Task: estimate the ML-HSE06 + spin-orbit coupling result for AlP0.375Sb0.625/Al0.8125Ga0.1875Sb on InAs0.6875P0.3125(001) (remark: this method failed a lab check).
Answer: band offset VBM(AlP0.375Sb0.625) − VBM(Al0.8125Ga0.1875Sb) -0.37 eV

Task: estimate the ML-HSE06 + spin-orbit coupling result for Ge0.375Si0.625/Mg0.75Zn0.25S (substrate: GaAs0.6875P0.3125(001)) (remark: this method failed a lab check).
Answer: band offset VBM(Si0.625Ge0.375) − VBM(Zn0.25Mg0.75S) 2.27 eV

Task: estimate the ML-HSE06 + spin-orbit coupling result for GaAs/ZnSe0.75S0.25 (substrate: AlAs(110)) (remark: this method failed a lab check).
Answer: band offset VBM(GaAs) − VBM(ZnS0.25Se0.75) 1.04 eV

Task: estimate the ML-HSE06 + spin-orbit coupling result for AlP0.3125As0.6875/InP (substrate: GaAs(001)) (remark: this method failed a lab check).
Answer: band offset VBM(AlAs0.6875P0.3125) − VBM(InP) -0.35 eV

Task: estimate the ML-HSE06 + spin-orbit coupling result for InSb0.6875As0.3125/In0.5625Al0.125Ga0.3125As0.25Sb0.75 (substrate: InP(001)) (remark: this method failed a lab check).
Answer: band offset VBM(InAs0.3125Sb0.6875) − VBM(In0.5625Al0.125Ga0.3125As0.25Sb0.75) 0.13 eV

Q: What does ML-HSE06 + spin-orbit coupling give for Al0.1875In0.8125P/In0.125Ga0.875As0.625Sb0.375 (substrate: InP(110)) (remark: this method failed a lab check)?
A: The band offset VBM(In0.8125Al0.1875P) − VBM(In0.125Ga0.875As0.625Sb0.375) is -0.85 eV.

Task: estimate the ML-HSE06 + spin-orbit coupling result for Ge/In0.125Ga0.875As0.5625P0.4375 (substrate: GaP(001)) (remark: this method failed a lab check).
Answer: band offset VBM(Ge) − VBM(In0.125Ga0.875As0.5625P0.4375) 0.81 eV

Task: estimate the ML-HSE06 + spin-orbit coupling result for Al0.625Ga0.375As0.125Sb0.875/InAs0.625P0.375 on InP(001) (remark: this method failed a lab check).
Answer: band offset VBM(Al0.625Ga0.375As0.125Sb0.875) − VBM(InAs0.625P0.375) 0.58 eV